# Approximate values from a learned model for possibly hypothetical materials (not first-principles results)

Zn₂SnSe₄ [#82] by ML-DFT-r2SCAN -> isotopically pure average lattice thermal conductivity at 300 K (r2SCAN, BTE) 6 W/m-K